These calculated values have been blurred a little, so none is exact.

The segregation energy from the bulk obtained with approximate r2SCAN (VASP, relaxed) for S for Si in plane 1 (site 6, with 3 Ti and 3 Si as neighbours) at a contact of amorphous Ti0.50(Si,Ge)0.50 on Si0.5Ge0.5, wide sample 2 is about -2.6 eV.
As for Se_Si at the a-Ni0.50Si0.50/Si contact (plane 1, site 1, 4 Si neighbours, sample 3), the segregation energy from the bulk with approximate r2SCAN (VASP, relaxed) comes out at -1.61 eV.
The approximate r2SCAN (VASP, relaxed) value of the segregation energy from the bulk for the B impurity with 2 titanium and 4 silicon neighbours in a cavity of the amorphous Ti0.50Si0.50 overlayer contacting the Si substrate (site 1 of wide sample 8) is -0.7 eV.
As for In for Si in plane 2 (site 4, with 1 Hf and 4 Si as neighbours) at a contact of amorphous Hf0.50Si0.50 on Si, sample 4, the segregation energy from the bulk with approximate r2SCAN (VASP, relaxed, k points: 4, spin orbit: False) comes out at about -1.7 eV.
Using approximate HSE06 (VASP, unrelaxed, k points: 2, spin orbit: False), we find that the segregation energy from the bulk for B in a void of the film (site 2, with 3 Hf and 5 Si as neighbours) at a contact of amorphous Hf0.50Si0.50 on Si, sample 3 is -0.93 eV.
Estimated segregation energy from the bulk for Sb substituting for Si in atomic layer 2 of the interface between amorphous Co0.50Si0.50 and Si (site 4, coordinated by 1 Co and 4 Si, sample 2) (approximate HSE06 (VASP, unrelaxed, spin orbit: False)): -0.8 eV.
The segregation energy from the bulk for a-Ti0.50(Si,Ge)0.50/Si0.5Ge0.5 (contact sample 10, dopant: In on Ge, plane 3, site 3, NN: 2 Ge, 2 Si), according to approximate r2SCAN (VASP, unrelaxed, spin orbit: False), is about -0.56 eV.
With approximate HSE06 (VASP, unrelaxed), the segregation energy from the bulk for the sulfur dopant occupying germanium site 3, surrounded by 4 Ti and 3 Si, in the film of an a-Ti0.50(Si,Ge)0.50-on-Si0.5Ge0.5 contact (wide sample 3) is -1.41 eV.
Result for the Al dopant occupying Si site 3 in the film of an a-Ti0.50(Si,Ge)0.50-on-Si0.5Ge0.5 contact (coordination 3 Ti + 1 Ge + 2 Si, sample 17), approximate r2SCAN (VASP, unrelaxed) level, segregation energy from the bulk: -0.8 eV.
Entry for Al_Si at the a-Zr0.50Si0.50/Si contact (plane 2, site 3, 4 Si neighbours, sample 1): approximate r2SCAN (Ansatz, on VASP's structure) segregation energy from the bulk = -0.5 eV.
As for the carbon dopant replacing silicon at film site 12, next to 8 Ti and 1 Si atoms, in sample 18 of an amorphous Ti0.50Si0.50 contact to silicon, the segregation energy from the bulk with approximate HSE06 (VASP, unrelaxed) comes out at 0.11 eV.
In the approximate r2SCAN (VASP, relaxed, cutoff ev: 450, datasets: semicore) description of S for Si in the film (site 8, with 5 Ti and 4 Si as neighbours) at a contact of amorphous Ti0.50Si0.50 on Si, wide sample 10, the segregation energy from the bulk is -1.61 eV.
Approximate HSE06 (VASP, unrelaxed, spin: True, spin orbit: False) segregation energy from the bulk for a-Ti0.50(Si,Ge)0.50/Si0.5Ge0.5 (contact sample 6, dopant: Sb on Ge, plane 4, site 3, NN: 1 Ge, 3 Si): about -0.76 eV.
The predicted segregation energy from the bulk for As for Si in plane 2 (site 1, with 4 Si as neighbours) at a contact of amorphous Ti0.50Si0.50 on Si, sample 21, using approximate r2SCAN (Ansatz, unrelaxed), is about -0.72 eV.
If approximate r2SCAN (VASP, unrelaxed, cells: 2, k points: 2) is used for P-doped a-Ti0.50(Si,Ge)0.50/Si0.5Ge0.5 contact sample 6 (dopant on Si site 3, layer 1, coordination: 4 Ti + 2 Si), the resulting segregation energy from the bulk is -1.40 eV.
Within the approximate HSE06 with spin–orbit coupling approximation, the segregation energy from the bulk for Se for Si in plane 5 (site 2, with 1 Ge and 3 Si as neighbours) at a contact of amorphous Ti0.50(Si,Ge)0.50 on Si0.5Ge0.5, sample 13 takes the value about -0.79 eV.
Checked the approximate r2SCAN (VASP, relaxed) segregation energy from the bulk for As for Si in plane 4 (site 1, with 4 Si as neighbours) at a contact of amorphous Ti0.50Si0.50 on Si, wide sample 7 and got -0.5 eV.
This section concerns Sb substituting for Si in atomic plane 3 of the interface between amorphous Ti0.33(Si,Ge)0.67 and Si0.5Ge0.5 (site 1, coordinated by 1 Ge and 3 Si, sample 3), whose segregation energy from the bulk in approximate r2SCAN (VASP, relaxed) is about -0.6 eV.
